Output of a DFT surrogate for known or invented materials.

When melt-quenched amorphous Ge18Sb8Se29Te45 is calculated with ML-r2SCAN+rVV10 (remark: a learned potential made the glass), the gravimetric density is 5.1 g/cm3.

We ran ML-r2SCAN meta-GGA on Li3GaN2 in Ia-3 and found that its shear modulus G is 97 GPa.

We ran ML-r2SCAN meta-GGA on amorphous SiO2/HfO2 with an oxide layer of 75% Na and 25% Ba (remark: a learned potential made the glass; this method failed a lab check; the HfO2 is largely crystalline) and found that its Vt shift is -1.57 V.

When triclinic Rb2Li3Y4Cu3S10 in P-1, #2 is calculated with ML-r2SCAN meta-GGA, the CBM effective mass is 0.8 m₀.

We ran ML-r2SCAN meta-GGA on a dilute Ta solute in hexagonal Os (osmium) in P6_3/mmc, #194 and found that its impurity solution energy relative to its pure element is -0.6 eV.

We ran ML-r2SCAN meta-GGA on Zr2Pd on 6H-SiC(0001) and found that its interfacial energy γ is 1.0 J/m2.

We ran ML-r2SCAN+rVV10 on KHfTlCdGa4Te14 in P-1 and found that its effective hole mass is 1.1 m₀.

We ran ML-r2SCAN meta-GGA on crystalline Nb3TiC4 on amorphous HfO2 with 2 O/nm² between them (remark: a learned potential made the glass; this method failed a lab check) and found that its metal gate effective work function is 5.1 eV.

When monolayer MoSe2 on Pt(110) is calculated with ML-r2SCAN+rVV10, the unrelaxed work of separation W_sep is 1.5 J/m2.

We ran ML-r2SCAN+rVV10 on a neutral Sb vacancy in RaSi3Sb4 in Pnma (Sb-rich) and found that its E_f is 1.6 eV.

When single-layer tin disulfide contacted by lead(111) is calculated with ML-r2SCAN+rVV10 with HSE06 band edges (remark: this method failed a lab check), the Ec − EF at the interface is 0.2 eV.

We ran ML-r2SCAN+rVV10 on orthorhombic Rb3Si2S4 in Pnma, #62 (remark: without LO-TO splitting) and found that its highest phonon wavenumber at q = 0 (without LO–TO splitting) is 622 cm⁻¹.

We ran ML-HSE06 hybrid DFT on triclinic K3Na9Ga4S12 in P1, #1 and found that its ε_inf is 3.6.

When the (100) surface of LuY3O6 in C2/m is calculated with ML-r2SCAN+U+rVV10, the ionization energy is 5.1 eV.

We ran ML-r2SCAN meta-GGA on monoclinic La17LuO24Br6 in P2/m, #10 (remark: without LO-TO splitting) and found that its highest phonon wavenumber at q = 0 (without LO–TO splitting) is 584 cm⁻¹.

When P4/nmm SnO(001) on F-43m ZrCoBi(110) is calculated with ML-r2SCAN+rVV10 (remark: this method failed a lab check), the W_sep is 1.1 J/m2.

When MgIn in contact with zinc oxide (0001) is calculated with ML-r2SCAN with HSE06 band edges (remark: this method failed a lab check), the Ec − EF at the interface is -0.3 eV.

We ran ML-r2SCAN+rVV10 on the (001) surface plane of tetragonal HfSb2 (hafnium diantimonide) in I4/mmm, #139 and found that its γ_surf is 0.7 J/m2.

When monoclinic LaCrGeO5(100) surface in C2/c, #15 (from the bulk band edges) is calculated with ML-r2SCAN meta-GGA, the ionization energy is 5.3 eV.

When the (101) surface of MgWGe in Pnma is calculated with ML-r2SCAN meta-GGA, the WF is 3.8 eV.

When cubic germanium telluride (100) covered by orthorhombic disilicon dinitride oxide (100) is calculated with ML-r2SCAN+rVV10 with HSE06 band edges, the valence band step from GeTe to Si2N2O is -3.3 eV.

We ran ML-HSE06 + spin-orbit coupling on Si0.125Ge0.875/Si0.03125Ge0.96875 on Si0.25Ge0.75(001) (remark: this method failed a lab check) and found that its conduction band step from Si0.125Ge0.875 to Si0.03125Ge0.96875 is 0.0 eV.

We ran ML-HSE06 hybrid DFT on the point defect Mg_Nd in PbFCl-type neodymium oxychloride (remark: further charges may be stable; 4f levels left out) and found that its charge-state transition level (0/−1) referenced to the VBM is 0.8 eV.

We ran ML-r2SCAN meta-GGA on Tc3Co/silica (remark: a learned potential made the glass; this method failed a lab check) and found that its metal gate effective work function is 4.2 eV.

We ran ML-HSE06 + spin-orbit coupling on the interface of Ga0.5625Al0.4375As with Cd0.625Zn0.375S grown on GaAs(001) (remark: this method failed a lab check) and found that its conduction band step from Al0.4375Ga0.5625As to Zn0.375Cd0.625S is -0.8 eV.

When diruthenium phosphide in contact with zinc oxide (000-1) is calculated with ML-r2SCAN with HSE06 band edges (remark: this method failed a lab check), the Ec − EF at the interface is 0.1 eV.

We ran ML-r2SCAN+rVV10 on 2L-CrOCl (remark: this method failed a lab check) and found that its work of separation W_sep is 0.24 J/m2.

When melt-quenched amorphous As18Sb26Sn56 is calculated with ML-r2SCAN+rVV10 (remark: a learned potential made the glass), the ΔEf is 0.1 eV/atom.

When P4/mmm TiAl(110) on P-43m Cu3TaSe4(110) is calculated with ML-r2SCAN+rVV10 (remark: this method failed a lab check), the W_sep is 1.5 J/m2.

We ran ML-HSE06 on a learned potential's paths on O vacancy hopping in trigonal Rb3Er(PO4)2 in P-3m1, #164 (ion charge: 2, path: the easiest) and found that its migration energy ΔEm is 0.5 eV.

When rhombohedral Ga7Ge7Sb9S10 in R-3m, #166 is calculated with ML-r2SCAN and r2SCAN+rVV10, the static dielectric constant κ is 13.

We ran an ML model of a dielectric-dependent hybrid + spin-orbit coupling on K0.5Na0.5TaO3/BiScO3 on Ba0.5Ca0.5TiO3(001) (remark: this method failed a lab check) and found that its valence band step from BiScO3 to K0.5Na0.5TaO3 is -1.1 eV.